ML estimates for possibly hypothetical materials (not first-principles results).

Crystal, Symmetry, Case, Functional, Remark, Result
Ba2SiO4, Pnma, "F on O's site, in the growth that favours it most", ML-r2SCAN with HSE06 band edges, further charges may be stable, defect formation enthalpy with the Fermi energy at midgap 0.3 eV
SrCe3O, Cmcm, -, ML-r2SCAN meta-GGA, -, G 22 GPa
ScBr3, P-1, -, ML-r2SCAN+U+rVV10 and HSE06, -, static dielectric constant κ 7
Ir5CGa2, P-4m2, (210) face, ML-r2SCAN meta-GGA, -, surface formation energy 2.0 J m-2
Be2TiSnP4, I-4, V_P defect, ML-DD-RSH-CAM, further charges may be stable, acceptor ionization energy (0/-) 1.2 eV
CsNa2La4As3O15, C2/m, -, ML-HSE06 hybrid DFT, -, estimated E_g 5.6 eV
Pd3As2S6, P-3m1, "S and Pd on each other's sites, charge: 0", ML-r2SCAN+rVV10, -, defect formation energy E_form of a closely spaced antisite pair 2.3 eV
Ba2Te2As6, P21/c, "V_Te[0] defect, Te-rich", ML-r2SCAN+rVV10, -, ΔE_f 1.3 eV